Machine-learning estimates for possibly hypothetical materials (not calculations).

ML-r²SCAN+U run on Cs3O40Rb2Ta8V12 (space group P1) finished: shear modulus = 30.8 GPa